# Properties predicted by machine learning (not calculations)

MoSe<sub>2</sub> monolayer/W(111) interface by ML-r²SCAN+rVV10 with HSE06 band edges (remark: this method failed a lab check) → φ<sub>Bn</sub> 0.7 eV
phosphorene monolayer/Nb(100) interface by ML-r²SCAN+rVV10 with HSE06 band edges (remark: this method failed a lab check) → φ<sub>Bn</sub> 0.9 eV
BiOBr monolayer/Ta<sub>2</sub>Se interface by ML-r²SCAN+rVV10 with HSE06 band edges (remark: this method failed a lab check) → φ<sub>Bn</sub> -0.4 eV
ZrS<sub>2</sub> monolayer/PtTe interface by ML-r²SCAN+rVV10 with HSE06 band edges (remark: this method failed a lab check) → φ<sub>Bn</sub> 0.3 eV
PbI<sub>2</sub> monolayer/1T-TaSe<sub>2</sub> interface by ML-r²SCAN+rVV10 with HSE06 band edges (remark: this method failed a lab check) → φ<sub>Bn</sub> 0.7 eV
Bi<sub>2</sub>Te<sub>3</sub> monolayer/Sn(100) interface by ML-r²SCAN+rVV10 with HSE06 band edges (remark: this method failed a lab check) → φ<sub>Bn</sub> -0.6 eV
WSe<sub>2</sub> monolayer/AuAl<sub>2</sub>(111) interface by ML-r²SCAN+rVV10 with HSE06 band edges (remark: this method failed a lab check) → φ<sub>Bn</sub> 0.7 eV
α-In<sub>2</sub>Se<sub>3</sub> monolayer (octahedral In down)/PdBi<sub>2</sub> interface by ML-r²SCAN+rVV10 with HSE06 band edges (remark: this method failed a lab check) → φ<sub>Bn</sub> -0.5 eV
monolayer MoSi2N4 on Ru(11-20) by ML-r²SCAN+rVV10 with HSE06 band edges (remark: this method failed a lab check) → φ<sub>Bn</sub> 0.1 eV
MoSSe monolayer (Se side down)/Tl(10-10) interface by ML-r²SCAN+rVV10 with HSE06 band edges (remark: this method failed a lab check) → φ<sub>Bn</sub> 0.5 eV
monolayer WSSe (Se side down) on Rh(111) by ML-r²SCAN+rVV10 with HSE06 band edges (remark: this method failed a lab check) → φ<sub>Bn</sub> 1.1 eV
SnS monolayer/Nb(110) interface by ML-r²SCAN+rVV10 with HSE06 band edges (remark: this method failed a lab check) → φ<sub>Bn</sub> 0.9 eV